Estimated by a model fitted to DFT

According to surrogate r2SCAN+rVV10, Rb<sub>2</sub>O (110) covered by Si (110) has a work per unit area to separate the interface into two free surfaces of 1.42 J/m².
According to surrogate r2SCAN+rVV10, Cmcm ZrSi(010) on I-42m Cu2ZnGeSe4(001) (remark: this method failed a lab check: work of separation) has a work per unit area to separate the interface into two free surfaces of 1.56 J/m².